# Output of a DFT surrogate for real and hypothetical materials

| Compound | Space group | System | Theory | Result |
|---|---|---|---|---|
| RbInP2O7 | P21/c, no. 14 | at 300 K | ML-r2SCAN meta-GGA | lattice contribution to thermal conductivity in the isotopically pure limit 1.15 W m-1 K-1 |
| Na3Nb4Cu13O20 | Cc | at 300 K | ML-r2SCAN+U | lattice contribution to thermal conductivity in the isotopically pure limit 1.35 W m-1 K-1 |
| Li7CrN4 | P42/nmc | at 300 K | ML-r2SCAN meta-GGA | lattice contribution to thermal conductivity in the isotopically pure limit 5.6 W m-1 K-1 |
| YOF | P4/nmm | - | ML-r2SCAN meta-GGA | isotopically pure average lattice thermal conductivity at 300 K (r2SCAN, BTE) 5.7 W m-1 K-1 |
| magnesium vanadium nitride (MgVN3) | P-1, no. 2 | at 300 K | ML-r2SCAN+U | lattice contribution to thermal conductivity in the isotopically pure limit 10.7 W m-1 K-1 |
| cobalt tantalum tungsten oxide (CoTaWO6) | P42nm, no. 102 | at 300 K | ML-r2SCAN+U | lattice contribution to thermal conductivity in the isotopically pure limit 5.9 W m-1 K-1 |
| RhZnAlO4 | P4122 | at 300 K | ML-r2SCAN meta-GGA | lattice contribution to thermal conductivity in the isotopically pure limit 35 W m-1 K-1 |
| strontium calcium silicide (SrCaSi) | Pnma, no. 62 | - | ML-r2SCAN+rVV10 | isotopically pure average lattice thermal conductivity at 300 K (r2SCAN, BTE) 2.74 W m-1 K-1 |
| Al10In5Ge3N15O6 | P-4m2, no. 115 | - | ML-r2SCAN meta-GGA | isotopically pure average lattice thermal conductivity at 300 K (r2SCAN, BTE) 37 W m-1 K-1 |
| Ag2GeO3 | P212121, no. 19 | at 300 K | ML-r2SCAN meta-GGA | lattice contribution to thermal conductivity in the isotopically pure limit 1.36 W m-1 K-1 |
| sodium gallium sulfide (NaGa3S4) | P3m1, no. 156 | - | ML-r2SCAN+rVV10 | isotopically pure average lattice thermal conductivity at 300 K (r2SCAN, BTE) 8.1 W m-1 K-1 |
| CaCuSnSbS5 | Cmc21, no. 36 | at 300 K | ML-r2SCAN meta-GGA | lattice contribution to thermal conductivity in the isotopically pure limit 0.96 W m-1 K-1 |
| lanthanum indium selenide (LaInSe3) | P21/m, no. 11 | at 300 K | ML-r2SCAN+rVV10 | lattice contribution to thermal conductivity in the isotopically pure limit 1.24 W m-1 K-1 |
| Ca2Si3GeO10 | Cmce | - | ML-r2SCAN meta-GGA | isotopically pure average lattice thermal conductivity at 300 K (r2SCAN, BTE) 5.3 W m-1 K-1 |
| CsTiS2 | C2/c | at 300 K | ML-r2SCAN+rVV10 | lattice contribution to thermal conductivity in the isotopically pure limit 1.94 W m-1 K-1 |
| CoIn(PO4)2 | I-4m2 | at 300 K | ML-r2SCAN meta-GGA | lattice contribution to thermal conductivity in the isotopically pure limit 5.2 W m-1 K-1 |
| YGeBO5 | C2/c, no. 15 | at 300 K | ML-r2SCAN meta-GGA | lattice contribution to thermal conductivity in the isotopically pure limit 7.0 W m-1 K-1 |
| strontium calcium copper oxide (SrCaCu2O4) | P4/mmm, no. 123 | at 300 K | ML-r2SCAN+U | lattice contribution to thermal conductivity in the isotopically pure limit 6.6 W m-1 K-1 |
| La2SbO5 | Pnma, no. 62 | temperature: 300 | ML-r2SCAN meta-GGA | isotopically pure average lattice thermal conductivity at 300 K (r2SCAN, BTE) 2.34 W m-1 K-1 |
| SrTi(LaO3)2 | R-3, no. 148 | at 300 K | ML-r2SCAN meta-GGA | lattice contribution to thermal conductivity in the isotopically pure limit 1.70 W m-1 K-1 |
| copper gallium aluminum selenide (Cu2GaAlSe4) | I-4, no. 82 | temperature: 300 | ML-r2SCAN meta-GGA | isotopically pure average lattice thermal conductivity at 300 K (r2SCAN, BTE) 7.0 W m-1 K-1 |
| Be2B2O5 | Cm | - | ML-r2SCAN meta-GGA | isotopically pure average lattice thermal conductivity at 300 K (r2SCAN, BTE) 86 W m-1 K-1 |
| scandium iron gallium sulfide (Sc3FeGaS7) | P63, no. 173 | at 300 K | ML-r2SCAN meta-GGA | lattice contribution to thermal conductivity in the isotopically pure limit 1.42 W m-1 K-1 |
| strontium scandium telluride (SrSc2Te4) | P2/m, no. 10 | at 300 K | ML-r2SCAN+rVV10 | lattice contribution to thermal conductivity in the isotopically pure limit 3.5 W m-1 K-1 |